Machine-learning estimates, not calculations

Formula; Symmetry; Case; Theory; Result
diamond (C); -; O-on-C substitution in the first coordination shell of an extra N atom between lattice sites; ML-HSE06; binding energy of the 0 complex 4.41 eV
rutile GeO2; -; sodium replacing a germanium atom beside aluminum at a germanium site; surrogate HSE06; binding energy (positive if they attract) (Al_Ge(0) + Na_Ge(+1) → Al_Ge–Na_Ge(+1)) 1.04 eV
bixbyite In2O3; Ia-3; substitutional K on the In sublattice paired with a Sc_In substitution; ML-HSE06; binding energy (positive if they attract) (between neutral defects) 0.45 eV
3C-SiC; -; nearest-neighbour pair of Cu at a site normally held by C and substitutional As on the C site; estimated HSE06; reaction energy gain for As_C(+1) + Cu_C(-3) → As_C–Cu_C(-2) 1.03 eV
cubic BN; -; Al_B-Ni_i pair; estimated HSE06; E_B (neutral) 0.4 eV
rutile (TiO2); -; La_Ti-O_Ti complex; ML-HSE06; binding energy for La_Ti(0) + O_Ti(+2) → La_Ti–O_Ti(+2) 0.95 eV
β-Ga2O3; -; 1NN complex of a single Ca atom replacing Ga with the Sn-on-Ga substitution; ML-estimated HSE06; reaction energy gain for Ca_Ga(0) + Sn_Ga(+1) → Ca_Ga–Sn_Ga(+1) 0.14 eV
α-quartz SiO2; P3221; C_i defect and C occupying one O site side by side; ML-HSE06; association energy for C_O(0) + C_i(0) → C_O–C_i(0) 4.28 eV
HfZrO4; Pc; nearest-neighbour pair of a single B atom replacing Zr and a single Cu atom replacing Zr, an ordered alloy; surrogate HSE06; energy lowering upon pairing, B_Zr(0) + Cu_Zr(0) → B_Zr–Cu_Zr(0) 1.32 eV
monoclinic HfO2; -; Y on Hf's site next to interstitial N; surrogate HSE06; reaction energy gain for Y_Hf(-1) + N_i(+1) → Y_Hf–N_i(0) 0.56 eV
ceria (CeO2); -; F-on-O substitution paired with Mg substituting for Ce at nearest-neighbour distance; estimated HSE06; E_B (neutral) 2.93 eV
zircon (ZrSiO4); -; Fe on Zr's site next to a vacancy of Zr; ML-predicted HSE06; binding energy (positive if they attract) (Fe_Zr(-1) + v_Zr(0) → Fe_Zr–v_Zr(-1)) 0.45 eV
monoclinic ZrO2; P21/c; Ba substituting for Zr with the H_i defect as its nearest neighbour; surrogate HSE06; equilibrium binding energy at the conduction band's bottom 0.13 eV
zinc-blende AlAs; -; Ga on As's site next to Sn on Al's site; ML-estimated HSE06; binding energy (positive if they attract) (Ga_As(-1) + Sn_Al(+1) → Ga_As–Sn_Al(0)) 0.82 eV
fluorite CaF2; -; complex of Al replacing a Ca atom and a missing F atom; ML-estimated HSE06; association energy for Al_Ca(-1) + v_F(-1) → Al_Ca–v_F(-2) 0.22 eV
wurtzite GaN; -; nearest-neighbor pair of a Ga interstitial and O replacing a N atom; ML-predicted HSE06; binding energy (positive if they attract) (O_N(+1) + Ga_i(+1) + e⁻ → O_N–Ga_i(+1)) 0.4 eV
hafnon, HfSiO4; -; C atom occupying an O site next to a vacant O site; ML-HSE06; reaction energy gain for C_O(+1) + v_O(+2) → C_O–v_O(+3) 0.57 eV
rhombohedral LaAlO3; -; Mn_i defect and the C-on-O substitution side by side; ML-estimated HSE06; neutral complex dissociation energy 2.43 eV
bulk 2H-WS2; -; complex of Sb occupying one W site and Mg on the W sublattice at nearest-neighbour separation; surrogate HSE06; energy released by the reaction Mg_W(-3) + Sb_W(-1) → Mg_W–Sb_W(-4) -1.27 eV
zinc-blende GaP; F-43m; one Si atom in place of a host Ga atom in the first coordination shell of Sr at a site normally held by Ga; estimated HSE06; binding energy (positive if they attract) (between neutral defects) 2.54 eV
β-Si3N4; -; Ti_Si substitutional defect immediately neighbouring one Li atom in place of a host Si atom; ML-predicted HSE06; fixed-charge binding energy for Li_Si(0) + Ti_Si(0) → Li_Si–Ti_Si(0) 0.45 eV
wurtzite AlN; -; complex of a Te_N substitution and an O interstitial; estimated HSE06; charge-conserving binding energy for Te_N(+2) + O_i(0) → Te_N–O_i(+2) 1.11 eV
B4 ZnO; -; interstitial Ni atom with interstitial Mn as its nearest neighbour; ML-HSE06; binding energy (positive if they attract) (Mn_i(+1) + Ni_i(+1) → Mn_i–Ni_i(+2)) -0.14 eV
silicon; -; Y_Si-Be_i complex; ML-predicted HSE06; binding energy with the Fermi level at the valence band's top 0.9 eV
crystalline InGaZnO4, with Ga and Zn ordered in rows; -; Ge on Ga's site next to Hf on In's site; ML-estimated HSE06; neutral complex dissociation energy -0.2 eV
alpha-Al2O3; R-3c; one F atom in place of a host O atom immediately neighbouring the Li_i defect; estimated HSE06; energy gain upon F_O(-1) + Li_i(-1) → F_O–Li_i(-2) 1.27 eV